Surrogate-model predictions

low quartz (SiO2), nearest-neighbour configuration of As substituting for Si and Te substituting for O by ML-estimated HSE06 (remark: shallow levels aren't counted) → distance of the +2/+1 level below the conduction band 7.47 eV
baddeleyite-type HfO2, nearest-neighbour pair of substitutional I on the O site and one C atom in place of a host O atom by ML-predicted HSE06 (remark: shallow levels aren't counted) → ε(-1/-3) measured down from the conduction band edge 0.19 eV
wurtzite GaN, F_N-I_N complex by ML-estimated HSE06 (remark: shallow levels aren't counted) → CBM-referenced depth of ε(+4/+2) 1.66 eV
β-Si3N4, N replacing a Si atom beside Ga in place of one Si atom by ML-predicted HSE06 (remark: shallow levels aren't counted) → -5/-6 level below the conduction band minimum 0 eV
cubic Y2O3 [Ia-3], Al on Y's site next to P on Y's site by surrogate HSE06 (remark: shallow levels aren't counted) → transition level below conduction band (+2/0) 1.87 eV